About these data: all values are estimated by a machine-learned model of the named method and are neither calculated nor measured. Some random noise has been added.

System: B on the Ge sublattice as a nearest neighbour of an extra Zn atom between lattice sites in SiGe, ordered as zinc blende (the real alloy is random); functional: ML-estimated HSE06; binding energy (drop in energy from two distant neutral defects to one neutral pair): 1.1 eV.
When the 1NN complex of one Mn atom in an interstitial position with one Bi atom in place of a host Si atom in SiGe, ordered as zinc blende (the real alloy is random) is treated with ML-estimated HSE06, the binding energy (separated minus paired, all defects neutral) is -0.22 eV.
At the ML-estimated HSE06 level, the neutral-state binding energy for germanium containing Al at an interstitial site and one Mg atom in place of a host Ge atom as nearest neighbours is 2.2 eV.
For reference, the ML-estimated HSE06 association energy (energy released on pairing, with all species neutral) for a substitutional Sn atom directly beside a single La atom replacing Ge in germanium is 0.6 eV.
Using ML-estimated HSE06, we find that the overall cluster binding energy (all species neutral, positive when more stable than the fully separated parts) for a vacancy decorated with two Sn and two Ga on adjacent substitutional sites in germanium is 2.3 eV.
Question: For a complex of substitutional Ca on the Ge site and a single O interstitial at nearest-neighbour separation in germanium, what is the binding energy (cost of moving the two defects far apart, all species neutral) in ML-estimated HSE06? Answer: 1.8 eV.
Applied to the defect in silicon made by adding F at an interstitial site to a vacancy whose nearest neighbours include three Sb, ML-estimated HSE06 gives the attachment energy (one extra neutral interstitial joining a neutral cluster, positive if bound) as 2.8 eV.
ML-estimated HSE06 puts the capture energy (drop in energy on adding one neutral interstitial to the neutral cluster) for a single Au interstitial held at a cluster of four Sn substituted next to a vacancy in germanium at about 2.73 eV.
For the total neutral-cluster binding energy for a complex of one vacancy and one Ga and one C on adjoining lattice sites in silicon, the ML-estimated HSE06 value is about 2.0 eV.
Applied to interstitial Zr attached to the Ga4V complex in silicon (remark: all defects neutral), ML-estimated HSE06 gives the interstitial-to-cluster binding energy as about 1.9 eV.
Within ML-estimated HSE06, the neutral-pair binding energy for Ge (Fd-3m) with substitutional W on the Ge site sitting right next to substitutional Ag on the Ge site comes to 0.4 eV.
If ML-estimated HSE06 is used for Sc substituting for Ge with interstitial N as its nearest neighbour in SiGe (F-43m) (remark: all defects neutral), the resulting pair binding energy is 2.7 eV.
Turning to a pair of adjacent defects in Si comprising C at an interstitial site and substitutional Au, the ML-estimated HSE06 pair binding strength (energy by which the neutral pair lies below its separate neutral constituents) amounts to about 0.82 eV.
ML-estimated HSE06 neutral complex binding energy for Y substituting for Si adjacent to substitutional Ag on the Si site in Si (Fd-3m): about 1.6 eV.
